A fitted model's guesses (not calculations)

When tetragonal Ca<sub>8</sub>Mg<sub>3</sub>SbPd<sub>4</sub>Ru (P4/mmm) is calculated with ML-r²SCAN, the reflectance (450 nm) is 46.8 %.
We ran ML-r²SCAN on cubic RhCo<sub>4</sub>Ga (I-43m) and found that its reflectance (450 nm) is 56.6 %.
We ran ML-r²SCAN on tetragonal Er<sub>2</sub>Rh<sub>5</sub>SnSb<sub>2</sub> (P4/mbm) and found that its reflectance (450 nm) is 42.9 %.
We ran ML-r²SCAN on Ca2IrPdGa (Imm2) and found that its reflectance (450 nm) is 43.7 %.
When CrCaIr (I4mm) is calculated with ML-r²SCAN, the reflectance (450 nm) is 46.2 %.
We ran ML-r²SCAN on tetragonal LaPd<sub>4</sub>In<sub>8</sub> (I4/mmm) and found that its reflectance (450 nm) is 55.7 %.
When orthorhombic BaMgGa<sub>2</sub> (Pnma) is calculated with ML-r²SCAN, the reflectance (450 nm) is 52.7 %.
When monoclinic SrPdAl (P2<sub>1</sub>/c) is calculated with ML-r²SCAN, the reflectance (450 nm) is 49.8 %.
When cubic Sc<sub>3</sub>Hf<sub>20</sub>B<sub>6</sub> (Fm-3m) is calculated with ML-r²SCAN, the reflectance (450 nm) is 48.2 %.
We ran ML-r²SCAN on tetragonal Ba<sub>4</sub>Sr<sub>5</sub> (I4/mmm) and found that its reflectance (450 nm) is 54.7 %.
When tetragonal ordered MnCrSi<sub>0.5</sub>Ge<sub>0.5</sub>Ir (P-4m2) is calculated with ML-r²SCAN, the reflectance (450 nm) is 51.2 %.
When hexagonal La<sub>2</sub>Co<sub>3</sub>Ru (P6<sub>3</sub>/mmc) is calculated with ML-r²SCAN, the reflectance (450 nm) is 58.0 %.
When tetragonal CaRh<sub>2</sub>Zn<sub>9</sub> (I4<sub>1</sub>/amd) is calculated with ML-r²SCAN, the reflectance (450 nm) is 57.2 %.
We ran ML-r²SCAN on Mg5Sn4Ga (P4/mmm) and found that its reflectance (450 nm) is 75.4 %.
When rhombohedral Ti<sub>4</sub>Cr<sub>4</sub>NO<sub>3</sub> (R-3m) is calculated with ML-r²SCAN, the reflectance (450 nm) is 53.1 %.
We ran ML-r²SCAN on monoclinic AgPd<sub>2</sub>Sn (Cm) and found that its reflectance (450 nm) is 45.2 %.
When trigonal Nb<sub>3</sub>Zn<sub>8</sub>Al (P3m1) is calculated with ML-r²SCAN, the reflectance (450 nm) is 49.9 %.
When hexagonal Mg<sub>4</sub>Ir<sub>2</sub>GaSi (P-6m2) is calculated with ML-r²SCAN, the reflectance (450 nm) is 47.5 %.
We ran ML-r²SCAN on GeV3OS4 (Pm) and found that its reflectance (450 nm) is 35.4 %.
When TiNb3Mo (Cm) is calculated with ML-r²SCAN, the reflectance (450 nm) is 55.5 %.
When monoclinic Zr<sub>4</sub>Pd<sub>2</sub>SnGe<sub>4</sub> (C2/m) is calculated with ML-r²SCAN, the reflectance (450 nm) is 49.1 %.
We ran ML-r²SCAN on cubic HfNi<sub>3</sub> (I-43d) and found that its reflectance (450 nm) is 56.0 %.
When monoclinic Sc<sub>6</sub>Te<sub>2</sub>Se (C2/m) is calculated with ML-r²SCAN, the reflectance (450 nm) is 38.1 %.
When tetragonal Sc<sub>4</sub>TiCu<sub>2</sub>Ir<sub>5</sub>Au<sub>2</sub> (P4<sub>2</sub>/mcm) is calculated with ML-r²SCAN, the reflectance (450 nm) is 50.1 %.
When Ba3Au2Zn (P4/mmm) is calculated with ML-r²SCAN, the reflectance (450 nm) is 34.0 %.
When hexagonal Y<sub>2</sub>Rh<sub>3</sub>Si (P6<sub>3</sub>/mmc) is calculated with ML-r²SCAN, the reflectance (450 nm) is 56.0 %.
When Ca3Pd2Sn7 (Cmmm) is calculated with ML-r²SCAN, the reflectance (450 nm) is 54.7 %.
We ran ML-r²SCAN on orthorhombic BaAlC<sub>4</sub> (Pbam) and found that its reflectance (450 nm) is 16.0 %.
We ran ML-r²SCAN on CdBa (Pm-3m) and found that its reflectance (450 nm) is 58.6 %.
We ran ML-r²SCAN on monoclinic Au<sub>2</sub>RhCu (P2<sub>1</sub>/m) and found that its reflectance (450 nm) is 58.8 %.
When tetragonal Dy<sub>3</sub>Sc<sub>2</sub>Ga<sub>4</sub>Ni<sub>6</sub>B<sub>2</sub>C (P4mm) is calculated with ML-r²SCAN, the reflectance (450 nm) is 45.9 %.
We ran ML-r²SCAN on orthorhombic Hf<sub>3</sub>BeB<sub>3</sub>P<sub>2</sub> (Fmmm) and found that its reflectance (450 nm) is 46.2 %.